Surrogate-model predictions

compound & symmetry & case & method & remark & result \\
\hline
hexagonal La2O3 & P-3m1 & nearest-neighbour pair of substitutional Cd on the La site and Zr substituting for La & ML-estimated HSE06 & shallow levels aren't counted & (+2/+1) level measured from the valence band maximum 0.6 eV \\
anatase TiO2 & - & Cl_O substitution paired with a F_i interstitial & surrogate HSE06 & - & binding energy of the pair in charge state +2 1.02 eV \\
α-quartz SiO2 & - & complex of zirconium substituting for silicon and interstitial iron & ML-predicted HSE06 & - & complex binding energy with E_F at the conduction band's bottom 0.61 eV \\
InGaZnO4 & P2/m & single In vacancy and Be on the In sublattice on neighbouring sites, an ordered alloy & ML-predicted HSE06 & - & energy released by the reaction Be_In(0) + v_In(0) → Be_In–v_In(0) 1.04 eV \\
rutile GeO2 & - & nearest-neighbor pair of Sn on the Ge site and N substituting for O & ML-predicted HSE06 & shallow levels aren't counted & ε(0/-1) measured down from the conduction band edge 1.57 eV \\
C & Fd-3m & +2 state of the Zn interstitial, diamond-cubic & ML-predicted r2SCAN & - & long-range migration barrier 0.88 eV \\
wurtzite AlN & - & N vacancy paired with a vacant N site at nearest-neighbour distance & surrogate HSE06 & shallow levels aren't counted & transition level above valence band (0/-1) 4.56 eV \\
zinc-blende GaSb & - & La_Ga-V_Ga pair & ML-estimated HSE06 & shallow levels aren't counted & thermodynamic charge transition level (0/-1) from the valence band 0.04 eV \\